Estimates, from a fitted model

For each compound: ML-estimated volume per atom [Å^3]; ML-estimated θ_D [K]; ML-estimated bulk modulus [GPa]; ML-estimated formation enthalpy [eV/atom]; ML-estimated melting point [K]
Ni0.2Co0.8BiPO5, 12.44 380 82 -1.91 1359
iron fluoride Fe5F6, 12.16 377 95 -1.98 1217
potassium zirconium manganese fluoride KZr2MnF11 [C2/m, No. 12], 15.08 327 47.8 -3.71 1091
SrNdCu2Se2O2, 17.79 265 72 -1.95 1500
Cs2GeC3O9, 14.91 309 39.1 -1.84 909
MgS2O5, 13.83 378 29.6 -1.82 669
calcium yttrium silver selenide CaYAgSe3, 24.3 234 53 -1.67 1481
CsNb3Si3O15, 14.38 459 72 -2.94 1692
Sr2CoRuO6, 12.01 394 141 -2.13 1792
VH6C3S2O4, 11.17 297 17.1 -0.69 534
Rb2Cr4CuH4S16, 20.8 236 21.4 -0.60 784
intermetallic DyInRh2 [Fm-3m, No. 225], 17.92 287 144 -0.79 1847
lithium barium tantalum nitride Li3Ba2TaN4, 15.25 327 69 -1.02 1492
potassium mercury vanadium oxide KHgV3O9, 15.28 280 46.1 -2.11 1016
CsCdCO3F, 16.01 270 58 -1.94 1144
Zr2NiH4S4N2, 15.26 308 34.9 -0.93 1000